Estimates, from a fitted model

For each compound: ML-estimated total thermal conductivity [W m⁻¹ K⁻¹]; ML-estimated enthalpy of formation ΔH_f [eV/atom]; ML-estimated incompressibility [GPa]; ML-estimated tensile modulus [GPa]; ML-estimated point of fusion [K]
Cd<sub>2</sub>Ge, 12.1, 0.01, 59, 66, 710
K<sub>0.4</sub>Ba<sub>1.6</sub>Cr<sub>3</sub>As<sub>3</sub>, 4.83, -0.66, 51, 67, 1600
CrCd<sub>2</sub>Ge<sub>2</sub>P<sub>6</sub>, 2.85, -0.19, 71, 93, 1100
Li0.93InAg0.07Se2, 2.86, -0.94, 35.0, 40.1, 1200
Zn<sub>0.68</sub>Mn<sub>2.32</sub>O<sub>4</sub>, 3.74, -2.00, 174, 159, 1700
Ba<sub>0.6</sub>Sr<sub>0.4</sub>SnS<sub>3</sub> [#62], 0.75, -1.34, 51, 66, 1200
CsGeS<sub>4</sub>Sm, 0.95, -1.51, 24.4, 34.3, 1300
K<sub>2</sub>BaSe(PO<sub>4</sub>)<sub>2</sub>, 1.24, -2.53, 42.5, 58, 1200